Estimates, from a fitted model

compound | ML-estimated volume per atom [Å³/atom]
Cs2K2N10O17 (space group C2/c): 15.17
NaPrMo$_{2}$PtO$_{9}$: 14.63
LuCo$_{4}$Ni$_{3}$O$_{12}$: 9.16
Ba9Mg3Nb2Pd3O23: 14.34
Fe$_{6}$WO$_{12}$: 10.66
K$_{2}$Sn$_{3}$Se$_{4}$O$_{12}$: 16.45
H$_{8}$CrN$_{2}$F$_{5}$ (space group #62): 8.29
ScH$_{10}$N$_{2}$OF$_{5}$: 8.36
Zr2CPt: 15.90
Li$_{6}$SiBeF$_{12}$: 10.37
CaTa2N4: 11.69
CsRb$_{2}$CrCl$_{6}$ (space group #15): 30.3
K3Au3Br8: 32.5
CdNb$_{2}$O$_{8}$P$_{2}$: 13.54
Sr4Al2S: 32.4
KEuGe2Te6: 33.7